Q: What does an ML model of the study of adsorption in HSE06 (starting from r²SCAN's structures) give for the (201) face of Sn4CuTe3 [No. 65]?
A: The CO adsorption energy (HSE06) is -0.24 eV.

Task: estimate the ML-r2SCAN meta-GGA result for the (001) face of Mg5Ag4Bi [No. 123].
Answer: work function φ 4.40 eV

Task: estimate the ML-r²SCAN+rVV10 result for I4/mcm W5Si3(110) on Fm-3m CaS(100) (remark: this method failed a lab check).
Answer: work of interfacial separation 1.21 J/m2

Q: What does ML-r²SCAN+rVV10 give for C19H12ClF3O [No. 2]?
A: The estimated electronic band gap is 2.75 eV.

Q: What does ML-r²SCAN+rVV10 with HSE06 band edges give for single-layer Bi2Te3/Au (111) (remark: this method failed a lab check)?
A: The φ_Bn is -0.60 eV.

Task: estimate the ML-r2SCAN meta-GGA result for an amorphous SiO2/HfO2 gate stack with 50% Ba–50% U oxide dipole layer (remark: a learned potential made the glass; this method failed a lab check; the HfO2 is largely crystalline).
Answer: gate threshold voltage shift -0.599 V

Q: What does ML-r2SCAN meta-GGA give for LiPt5Cu3 [No. 162]?
A: The intrinsic resistivity at 300 K is 7.6 μΩ·cm.

Task: estimate the ML-HSE06 with spin-orbit coupling where it matters, averaged at 300 K, over all directions result for CaCdAlSiAs [P3m1].
Answer: average hole effective mass (HSE06) 0.278 m_0

Q: What does ML-r²SCAN+rVV10 give for amorphous Sn28Zr27In27Zn18 oxide (remark: a learned potential made the glass)?
A: The elastic modulus (E) is 118 GPa.

Q: What does ML-r²SCAN+rVV10 give for face-centered cubic Pt (111) deposited on cubic LaCd (110) (remark: this method failed a lab check)?
A: The work of interfacial separation is 3.97 J/m2.

Q: What does ML-r²SCAN+rVV10 give for the (120) face of δ1-LiZnPO4?
A: The specific surface energy is 0.82 J/m2.

Task: estimate the ML-r²SCAN+rVV10 result for C6H5SO2 [P21/c].
Answer: CBM effective mass 4.3 m_0